crystal	functional	unrelaxed work of separation [J/m²]
Pd (100)/1L-antimonene contact	ML-r2SCAN+rVV10	2.4
NiTe$_{2}$/1L-MoSSe (Se side down) contact	ML-r2SCAN+rVV10	0.3
monolayer MoTe2 on NbSe2	ML-r2SCAN+rVV10	0.3
Ni (100)/1L-HfS$_{2}$ contact	ML-r2SCAN+rVV10	1.8
ZrSiS/1L-ZrNCl contact	ML-r2SCAN+rVV10	0.2
AuAl$_{2}$ (111)/1L-PtS$_{2}$ contact	ML-r2SCAN+rVV10	1.1
Rh (100)/1L-ZrS$_{3}$ contact	ML-r2SCAN+rVV10	3.6
As (0001)/1L-BiOI contact	ML-r2SCAN+rVV10	0.2
PtTe/1L-MoTe$_{2}$ contact	ML-r2SCAN+rVV10	0.3
monolayer HfS2 on NiTe2	ML-r2SCAN+rVV10	0.3
Ni (100)/1L-GaTe contact	ML-r2SCAN+rVV10	1.4
In (101)/1L-PtTe$_{2}$ contact	ML-r2SCAN+rVV10	0.6